Machine-learning estimates, not calculations

[ML-predicted r²SCAN] rutile GeO2, diffusion of interstitial Mo, +3 charge state: migration barrier = 2.17 eV
[ML-estimated HSE06] wurtzite ZnO (P63mc), C on O's site next to Si on O's site: E_b for C_O^0 + Si_O^+1 ⇌ (C_O-Si_O)^+1 (positive = bound) = 2.18 eV
[surrogate HSE06] AlN, Ta on the Al site next to a N interstitial (remark: shallow levels aren't counted): (-1/+1) thermodynamic transition level above the valence band edge = 3.88 eV
[ML-estimated HSE06] GaAs, Cu on the Ga site next to Mg on the Ga site: E_b for Cu_Ga^0 + Mg_Ga^-1 + h⁺ ⇌ (Cu_Ga-Mg_Ga)^0 (positive = bound) = 0.16 eV
[ML-r²SCAN] zinc-blende ZnS, diffusion of interstitial Si, neutral: migration barrier = 0.8 eV
[ML-predicted r²SCAN] rhombohedral YOF, diffusion of interstitial Ar, neutral: migration barrier = 1.41 eV
[ML-estimated HSE06] monoclinic ZrO2, zirconium divacancy: E_b for Fermi level at the host's own trapped hole's level (positive = bound) = 1.06 eV
[ML-predicted HSE06] ZnTe (F-43m), Al on Zn's site next to a vacancy of Te: E_b for Al_Zn^+1 + V_Te^+2 ⇌ (Al_Zn-V_Te)^+3 (positive = bound) = -0.73 eV
[ML-HSE06] GaN, C on the Ga site next to a Li interstitial (remark: shallow levels aren't counted): (+1/+2) thermodynamic transition level above the valence band edge = 2.86 eV
[surrogate r²SCAN] BAs (F-43m), Ca migration by the vacancy mechanism, zinc-blende, on B's site, paired with a vacancy of B, charge +2: migration barrier = 3.38 eV
[surrogate HSE06] BN (#216), N vacancy next to a Ni interstitial: E_b for Fermi energy at the conduction band edge (positive = bound) = 3.85 eV
[surrogate HSE06] Si, Fe interstitial next to a H interstitial: E_b for Fe_i^0 + H_i^+1 ⇌ (Fe_i-H_i)^+1 (positive = bound) = 0.71 eV
[estimated HSE06] β-Si3N4, Sn on the Si site next to Sn on the Si site (remark: shallow levels aren't counted): (-4/-2) thermodynamic transition level above the valence band edge = 4.98 eV
[estimated HSE06] diamond-cubic Ge (Fd-3m), interstitial Be next to interstitial F (remark: shallow levels aren't counted): (-1/+1) thermodynamic transition level above the valence band edge = 0.69 eV
[ML-r²SCAN] tetragonal SnO, diffusion of interstitial Pt, +2 charge state: migration barrier = 0.98 eV
[ML-HSE06] 4H-SiC (#186), Be on the C site next to vanadium on the C site (remark: shallow levels aren't counted): (-2/-1) thermodynamic transition level above the valence band edge = 2.9 eV